Values estimated by a neural network for materials that may not exist (not simulated directly):

When YIr3Ga2 in P6/mmm is calculated with ML-PBEsol + spin-orbit coupling, the resistivity at 300 K is 31.1 μΩ cm.
We ran ML-r2SCAN on amorphous Sc-Si-O-N (cation ratio Sc:Si = 57:43, N/(N+O) = 0.24) (remark: a learned potential made the glass) and found that its predicted gap with tail states is 3.25 eV.
We ran ML-r2SCAN on La2ScSnC in P4/mmm, no. 123 and found that its predicted band gap is 0.00 eV.
We ran ML-r²SCAN+rVV10 on 2L-Sb2TeSe2 (remark: this method failed a lab check) and found that its work of separation is 0.311 J/m².
When Zr6MnGa2 in P-62m is calculated with ML-r2SCAN, the formation energy is -0.32 eV/atom.
We ran ML-DD-RSH-CAM on copper on the nickel site in NiPd3O4 in Pnnm, no. 58 (remark: further charges may be stable) and found that its transition level above valence band (0/-1) is 1.59 eV.
We ran ML-r2SCAN on InMo3Tc3S8 in R3, no. 146 and found that its electronic permittivity by r2SCAN is 15.9.
When Hf2Ni4ZnAl in P-3m1, no. 164 is calculated with ML-r2SCAN, the shear modulus is 68 GPa.
When amorphous Co92Hf8 is calculated with ML-r2SCAN (remark: a learned potential made the glass), the density is 9.76 g/cm³.
We ran ML-HSE06 on the (101) surface of Rb2MnTiS4 in Fddd (from the bulk band edges) and found that its ionization potential is 4.93 eV.
When cubic ThO2(111) covered by hexagonal WSe2(0001) is calculated with ML-r²SCAN+rVV10 (remark: this method failed a lab check), the work of separation is 0.41 J/m².
When the cubic Cu3TaS4(110)/monoclinic Zn2V2O7(021) heterojunction is calculated with ML-r²SCAN+rVV10 with HSE06 band edges, the valence offset (film less substrate) is 2.45 eV.